According to ML-r2SCAN+rVV10, Al2Ca5Sb6 (Pbam, no. 55) (at 300 K) has a 4ph percentage of the scattering rate of heat-carrying modes of 6.4.
According to ML-r2SCAN meta-GGA, Co2Ni3Ge8 (C2/m, no. 12) has a net spin moment of 0.000 Bohr magnetons per atom.
At the ML-r2SCAN meta-GGA level, RbTaWO6 (Pnma) shows an estimated minimum direct energy gap of 3.43 eV.
According to ML-r2SCAN meta-GGA, Ga8ZnRh6 (P-421c, no. 114) has a stiffness coefficient c12 of 123 GPa.